Machine-learning estimates, not calculations

Compound; Method; Remark; Ideal work of separation [J/m²]
Pm-3m YPt3(110) grown on P-3m1 Pr2O2S(0001); ML-estimated r2SCAN+rVV10; this method failed a lab check: work of separation; 1.66
Pm-3m VTc(110) on Fd-3m Bi2Ru2O7(110); ML-estimated r2SCAN+rVV10; -; 3.79